Approximate values from a learned model for known or invented materials (not first-principles results).

(100) Zn₂HfO₄ surface (space group Pbca, No. 61), from the bulk band edges
functional: ML-r2SCAN
ionisation energy: 6.44 eV